ML-r²SCAN predicts that cadmium in nickel at 900 K has a grain-boundary segregation free energy ΔG$_{seg}$ of -0.72 eV. ML-r²SCAN gives Al in Mo at 850 K a grain-boundary segregation free energy ΔG$_{seg}$ of -0.22 eV. ML-r²SCAN predicts that lithium in titanium at 400 K has a grain-boundary segregation free energy ΔG$_{seg}$ of -0.16 eV. ML-r²SCAN gives S in Au at 650 K a grain-boundary segregation free energy ΔG$_{seg}$ of -0.66 eV. ML-r²SCAN predicts that calcium in iridium at 600 K has a grain-boundary segregation free energy ΔG$_{seg}$ of -1.50 eV. ML-r²SCAN gives arsenic in ruthenium at 400 K a grain-boundary segregation free energy ΔG$_{seg}$ of -0.98 eV. ML-r²SCAN predicts that Pt solute in hcp Co at 600 K has a grain-boundary segregation free energy ΔG$_{seg}$ of -0.24 eV. ML-r²SCAN gives bismuth in molybdenum at 800 K a grain-boundary segregation free energy ΔG$_{seg}$ of -1.61 eV. ML-r²SCAN gives bromine in palladium at 700 K a grain-boundary segregation free energy ΔG$_{seg}$ of -0.74 eV. ML-r²SCAN gives boron in aluminum at 550 K a grain-boundary segregation free energy ΔG$_{seg}$ of -0.82 eV. ML-r²SCAN predicts that S in W at 800 K has a grain-boundary segregation free energy ΔG$_{seg}$ of -2.89 eV. ML-r²SCAN gives lithium in aluminum at 900 K a grain-boundary segregation free energy ΔG$_{seg}$ of -0.20 eV.